Properties predicted by machine learning

We ran ML-r²SCAN+rVV10 with HSE06 band edges on V(K) in potassium triselenide (K2Se3) (Cmc21) (at the allowed chemical potentials that minimize its formation energy) (remark: further charges may be stable) and found that its formation energy with Fermi level in mid gap is 0.83 eV.
When Ga on Ge's site in Ge7Si9 (Pm) (in the growth that favours it most) is calculated with ML-r²SCAN with HSE06 band edges (remark: further charges may be stable), the formation energy with Fermi level in mid gap is 0.09 eV.
When Ba(i) in BaAlIO6 (P312) (at the allowed chemical potentials that minimize its formation energy) is calculated with ML-r²SCAN with HSE06 band edges (remark: further charges may be stable), the formation energy with Fermi level in mid gap is 3.78 eV.
When H(i) in orthorhombic perovskite lead zirconate (Pbam) is calculated with an ML model of the study of a defect (r²SCAN, against HSE06's band edges) (remark: further charges may be stable), the defect's formation energy in mid-gap, under the growth that favours it is 0.72 eV.
We ran an ML model of the study of a defect (r²SCAN+rVV10, against HSE06's band edges) on F(Te) in Cd7ZnTe8 (F-43m) (remark: further charges may be stable) and found that its defect's formation energy in mid-gap, under the growth that favours it is 1.41 eV.
When N(P) in Ga4N3P (I-42m) (at the allowed chemical potentials that minimize its formation energy) is calculated with ML-r²SCAN+rVV10 with HSE06 band edges (remark: further charges may be stable), the formation energy with Fermi level in mid gap is 1.93 eV.
When Sn on Al's site in Sr3AlP3 (Cmce) (in the growth that favours it most) is calculated with ML-r²SCAN+rVV10 with HSE06 band edges (remark: further charges may be stable), the formation energy with Fermi level in mid gap is 0.47 eV.
When Nb(N) in K8NNb7O24 (R3) (at the allowed chemical potentials that minimize its formation energy) is calculated with ML-r²SCAN with HSE06 band edges (remark: further charges may be stable), the formation energy with Fermi level in mid gap is 1.03 eV.
We ran ML-r²SCAN with HSE06 band edges on F(O) in Ga4SiO8 (C2/m) (at the allowed chemical potentials that minimize its formation energy) (remark: further charges may be stable) and found that its formation energy with Fermi level in mid gap is -0.29 eV.
When F(O) in LiB3O2N2 (P-4m2) (at the allowed chemical potentials that minimize its formation energy) is calculated with ML-r²SCAN with HSE06 band edges (remark: further charges may be stable), the formation energy with Fermi level in mid gap is 1.63 eV.
When Pb vacancy in PbPuO4 (Pbcm) (in the growth that favours it most) is calculated with ML-r²SCAN with HSE06 band edges (remark: further charges may be stable), the formation energy with Fermi level in mid gap is 1.60 eV.
When Sr(Fe) in BaSr11Fe8O24 (P1) (at the allowed chemical potentials that minimize its formation energy) is calculated with ML-r²SCAN with HSE06 band edges (remark: further charges may be stable), the formation energy with Fermi level in mid gap is 2.23 eV.
When vanadium substituting for titanium in Tb2Ti2O5S2 (I4/mmm) (at the allowed chemical potentials that minimize its formation energy) is calculated with ML-r²SCAN with HSE06 band edges (remark: further charges may be stable), the formation energy with Fermi level in mid gap is 0.50 eV.
When Cl on O's site in CaO (P63/mmc) (in the growth that favours it most) is calculated with ML-r²SCAN with HSE06 band edges (remark: further charges may be stable), the formation energy with Fermi level in mid gap is 0.44 eV.
We ran an ML model of the study of a defect (r²SCAN+rVV10, against HSE06's band edges) on interstitial Ni in PbS (Cmcm) (remark: further charges may be stable) and found that its defect's formation energy in mid-gap, under the growth that favours it is 1.04 eV.
We ran ML-r²SCAN with HSE06 band edges on Ni(In) in Cu2InGaS4 (I-42m) (at the allowed chemical potentials that minimize its formation energy) (remark: further charges may be stable) and found that its formation energy with Fermi level in mid gap is 0.25 eV.
We ran ML-r²SCAN with HSE06 band edges on V(P) in CsBeP (P63/mmc) (at the allowed chemical potentials that minimize its formation energy) (remark: further charges may be stable) and found that its formation energy with Fermi level in mid gap is 1.15 eV.
When V(W) in Cu2W4O13 (P-1) (at the allowed chemical potentials that minimize its formation energy) is calculated with ML-r²SCAN with HSE06 band edges (remark: further charges may be stable), the formation energy with Fermi level in mid gap is 2.12 eV.
When Cr(Cu) in Cu2InAlTe4 (I-4) is calculated with an ML model of the study of a defect (r²SCAN+rVV10, against HSE06's band edges) (remark: further charges may be stable), the defect's formation energy in mid-gap, under the growth that favours it is 1.33 eV.
When Li(Cd) in CdGeAsP (I212121) (at the allowed chemical potentials that minimize its formation energy) is calculated with ML-r²SCAN with HSE06 band edges (remark: further charges may be stable), the formation energy with Fermi level in mid gap is 0.41 eV.
When Te on Se's site in Te2Se (R3m) (in the growth that favours it most) is calculated with ML-r²SCAN+rVV10 with HSE06 band edges (remark: further charges may be stable), the formation energy with Fermi level in mid gap is 0.00 eV.
When Cr(Sb) in SrSb2F12 (P-1) (at the allowed chemical potentials that minimize its formation energy) is calculated with ML-r²SCAN+rVV10 with HSE06 band edges (remark: further charges may be stable), the formation energy with Fermi level in mid gap is 0.38 eV.
When Mg on Na's site in Na2NpTaN4 (P2/m) is calculated with an ML model of the study of a defect (r²SCAN, against HSE06's band edges, with one trapped carrier's self-interaction removed) (remark: further charges may be stable), the defect's formation energy in mid-gap, under the growth that favours it is 0.03 eV.
When interstitial H in Ti2Zn3SnO9 (R3c) (in the growth that favours it most) is calculated with ML-r²SCAN with HSE06 band edges (remark: further charges may be stable), the formation energy with Fermi level in mid gap is 0.29 eV.
We ran ML-r²SCAN with HSE06 band edges on Tm on Al's site in AlPO4 (P3121) (in the growth that favours it most) (remark: further charges may be stable) and found that its formation energy with Fermi level in mid gap is 2.00 eV.
We ran ML-r²SCAN with HSE06 band edges on Zr(Y) in YAgSe2 (P212121) (at the allowed chemical potentials that minimize its formation energy) (remark: further charges may be stable) and found that its formation energy with Fermi level in mid gap is 0.93 eV.
We ran ML-r²SCAN+rVV10 with HSE06 band edges on Sr(K) in K2ZrS4 (Pbca) (at the allowed chemical potentials that minimize its formation energy) (remark: further charges may be stable) and found that its formation energy with Fermi level in mid gap is 0.38 eV.
When V(Al) in Al72PoO71N24 (Cm) (at the allowed chemical potentials that minimize its formation energy) is calculated with ML-r²SCAN with HSE06 band edges (remark: further charges may be stable), the formation energy with Fermi level in mid gap is 2.82 eV.
When Pd on Ge's site in Cu2MgGeTe4 (I-42m) (in the growth that favours it most) is calculated with ML-r²SCAN+rVV10 with HSE06 band edges (remark: further charges may be stable), the formation energy with Fermi level in mid gap is 1.70 eV.
We ran an ML model of the study of a defect (r²SCAN, against HSE06's band edges) on interstitial H in Cd5ZnO6 (C2/m) (remark: further charges may be stable) and found that its defect's formation energy in mid-gap, under the growth that favours it is -0.45 eV.
We ran ML-r²SCAN with HSE06 band edges on Fe(Sc) in rhombohedral scandium fluoride (R-3c) (at the allowed chemical potentials that minimize its formation energy) (remark: further charges may be stable) and found that its formation energy with Fermi level in mid gap is 0.10 eV.
We ran ML-r²SCAN with HSE06 band edges on Si(Ge) in Ag2SiGe3 (Cc) (at the allowed chemical potentials that minimize its formation energy) (remark: further charges may be stable) and found that its formation energy with Fermi level in mid gap is 0.04 eV.